Machine-learning estimates, not calculations

rutile TiO2 (space group P42/mnm, No. 136), nearest-neighbor Re_{Ti}–Nb_{Ti} pair / ML-predicted DFT-HSE06 (remark: shallow levels aren't counted) / transition level above valence band (+1/0) 3.1 eV
4H-SiC (space group P63mc, No. 186), complex of a vanadium substitutional on Si and a La substitutional on C / estimated DFT-HSE06 (remark: shallow levels aren't counted) / transition level above valence band (+1/0) 1.5 eV
Cu2O (space group Pn-3m), N on O's site next to interstitial vanadium (V, which isn't a vacancy) / ML-predicted DFT-HSE06 / binding energy (positive if they attract) (between neutral defects) 2.07 eV
α-quartz SiO2 (space group P3221), Ca on Si's site next to interstitial C / ML-predicted DFT-HSE06 (remark: shallow levels aren't counted) / transition level above valence band (+1/0) 2.87 eV
baddeleyite (ZrO2), nearest-neighbor Mn_{i}–Li_{i} pair / ML-predicted DFT-HSE06 (remark: shallow levels aren't counted) / transition level above valence band (+2/+1) 3.32 eV
cubic BAs (space group F-43m), Sc on B's site next to Si on B's site / surrogate DFT-HSE06 / binding energy (positive if they attract) (Sc_B(0) + Si_B(+1) → Sc_B–Si_B(+1)) 0.02 eV
HfSiO4 (space group I41/amd), N on O's site next to Ti on Hf's site / surrogate DFT-HSE06 (remark: shallow levels aren't counted) / transition level above valence band (+1/0) 1.6 eV
β-Si3N4 (space group P63/m, No. 176), nearest-neighbor Y_{Si}–Ta_{Si} pair / surrogate DFT-HSE06 (remark: shallow levels aren't counted) / transition level above valence band (0/-1) 4.3 eV
diamond-cubic Ge (space group Fd-3m, No. 227), migration of the Ta_{Ge}–V_{Ge} pair, doubly positive / ML-estimated DFT-HSE06 / migration barrier 1.84 eV
monoclinic HfO2 (space group P21/c, No. 14), nearest-neighbor H_{i}–C_{i} pair / ML-DFT-HSE06 / binding energy (positive if they attract) (C_i(0) + H_i(+1) → C_i–H_i(+1)) 0.82 eV
β-Ga2O3 (space group C2/m), Lu on Ga's site next to Mo on Ga's site / ML-DFT-HSE06 / binding energy (positive if they attract) (Lu_Ga(0) + Mo_Ga(+2) → Lu_Ga–Mo_Ga(+2)) 0.01 eV
zinc-blende InP, nearest-neighbor S_{P}–Hf_{In} pair / ML-DFT-HSE06 / binding energy (positive if they attract) (Hf_In(+1) + S_P(+1) → Hf_In–S_P(+2)) -0.46 eV
2H-MoS2 (space group P63/mmc), La on Mo's site next to interstitial Be / ML-DFT-HSE06 / binding energy (positive if they attract) (La_Mo(-1) + Be_i(+1) → La_Mo–Be_i(0)) 0.58 eV
cubic Sc2O3 (space group Ia-3), Zn on Sc's site next to interstitial H / ML-DFT-HSE06 (remark: shallow levels aren't counted) / transition level below conduction band (+2/+1) 5.29 eV
α-quartz GeO2 (space group P3121, No. 152), nearest-neighbor Se_{O}–Al_{Ge} pair / surrogate DFT-HSE06 (remark: shallow levels aren't counted) / transition level above valence band (+3/+1) 1.09 eV
C (space group Fd-3m), In on C's site next to O on C's site / estimated DFT-HSE06 (remark: shallow levels aren't counted) / transition level above valence band (+1/0) 1.4 eV
α-GaN, nearest-neighbor Li_{Ga}–Hf_{Ga} pair / ML-predicted DFT-HSE06 (remark: shallow levels aren't counted) / transition level above valence band (+1/0) 0.13 eV
periclase (MgO), nearest-neighbor Ga_{Mg}–Ag_{Mg} pair / surrogate DFT-HSE06 / binding energy (positive if they attract) (Ag_Mg(-1) + Ga_Mg(+1) → Ag_Mg–Ga_Mg(0)) 0.5 eV
θ-Al2O3, nearest-neighbor Ni_{i}–Cu_{i} pair / surrogate DFT-HSE06 (remark: shallow levels aren't counted) / transition level above valence band (+4/+3) 1.4 eV
2H-WSe2, nearest-neighbor H_{i}–Ti_{W} pair / surrogate DFT-HSE06 (remark: shallow levels aren't counted) / transition level above valence band (0/-1) 0.25 eV
hexagonal La2O3 (space group P-3m1, No. 164), nearest-neighbor V_{O}–C_{O} pair / ML-predicted DFT-HSE06 / binding energy (positive if they attract) (C_O(-2) + v_O(+2) → C_O–v_O(0)) 1.19 eV
cubic Y2O3, nearest-neighbor Cl_{i}–Fe_{Y} pair / estimated DFT-HSE06 (remark: shallow levels aren't counted) / transition level above valence band (+2/+1) 0.66 eV
wurtzite AlN (space group P63mc, No. 186), Pd hopping between interstitial positions, doubly positive / surrogate DFT-r2SCAN / migration barrier 1.56 eV
h-BN, nearest-neighbor Mn_{i}–S_{N} pair / ML-predicted DFT-HSE06 / binding energy (positive if they attract) (between neutral defects) 1.4 eV